Note: every value here is a machine-learned estimate of the named method's result; none was calculated or measured. Some random noise has been added.

The estimated DFT-r2SCAN result for the segregation energy (final minus initial energy as the dopant leaves the semiconductor interior for the best interface site) of the Sc interstitial at the interface of Si(111) with an overlayer of Zr2Si (relaxed from COD 2310931) (remark: an idealized interface) is -1.5 eV.
Our estimated DFT-HSE06 estimate of the binding energy (positive if they attract) (between neutral defects) for C_i–Zr_i in Si-I is 1.94 eV.
Property: complex binding energy for neutral defects (positive if bound); system: Pt in an interstitial position paired with Mn replacing N in sinoite (disilicon dinitride oxide); estimated DFT-HSE06 value: 4.9 eV.
In the estimated DFT-HSE06 description of the Cl_i defect added to the vacancy-centred C2V cluster in diamond cubic Si (remark: all defects neutral), the binding energy of the added interstitial is 4.3 eV.
For the phosphorus-ruthenium pair (P_Ge–Ru_Ge) in α-germanium, the pairing energy for neutral pair from neutral constituents (isolated defects minus complex) expected from estimated DFT-HSE06 is 1.8 eV.
The estimated DFT-r2SCAN value of the work of separation after relaxation for Ir(111) on Sr-ended SrHfO3(010) with 0.93 ML of H trapped beneath the film (remark: not checked against measurements) is about 0.8 J/m².
What does estimated DFT-HSE06 give for the association energy (neutral pair from neutral constituents, energy released on pairing) of a complex of vanadium incorporated on the silicon sublattice and lithium incorporated on the silicon sublattice in zinc blende Si$_{0.5}$Ge$_{0.5}$ (ordered arrangement of the alloy atoms)? about 1.56 eV.
The estimated DFT-HSE06 binding energy of the complex (energy released on pairing) for neutral defects for a F interstitial defect paired with a substitutional Pd impurity at the Ge site in tetragonal germanium dioxide is about 1.2 eV.
Modelling 1L-MoSe2 with a single Cl atom replacing Se sitting right next to an added W atom on top of the layer (remark: all defects neutral) with estimated DFT-HSE06, one finds that the defect-defect binding energy is 2.05 eV.
Going by estimated DFT-HSE06, the binding energy (positive if they attract) (between neutral defects) for Cl on O's site next to Cl on O's site in Cu2O (Pn-3m) should be 1.03 eV.
Question: For the Ag(111)/MoO2(-101) interface after the addition of H at an areal density of 12.9 nm^-2 (remark: not checked against measurements), what is the film-substrate work of separation (including relaxation, with the impurity remaining on the surface where it is more stable) in estimated DFT-r2SCAN? Answer: 0.00 J/m².
[estimated DFT-r2SCAN] The segregation energy (dopant energy at the best interface site minus that inside the semiconductor) for a substitutional Al atom at the HfN (rock salt)/Si(100) interface (remark: an idealized interface) is -1.1 eV.
For the Zn(Ge)–Zrᵢ complex in α-germanium, estimated DFT-HSE06 gives the binding energy (positive if they attract) (between neutral defects) as 2.1 eV.
Note that the estimated DFT-HSE06 binding energy (positive if they attract) (between neutral defects) for Nb on Ge's site next to interstitial W in diamond-cubic Ge (Fd-3m) is 1.9 eV.
Estimated DFT-HSE06 puts the binding energy for neutral pair from neutral constituents (> 0 is attractive) for F_i–Au_i in alpha-quartz SiO2 (P3_221, No. 154) at 2.67 eV.
The estimated DFT-HSE06 value of the binding energy (energy released when two neutral defects form a neutral pair) for one Ca atom in place of a host W atom and an added Cr atom on top of the layer side by side in 1L-WS2 is 5.2 eV.
If estimated r2SCAN+rVV10 is used for Pd(001) deposited over 11.9 O atoms per square nanometre on Y2SiO5(-111) (remark: this method failed a lab check: a work of adhesion's change between two substrates), the resulting relaxed separation work is about 0.7 J/m².
Entry for a Cl–Sc defect pair (Cl_O–Sc_i) in α-SnO: estimated DFT-HSE06 pair binding energy for neutral pair from neutral constituents (positive = bound) = about 0.14 eV.
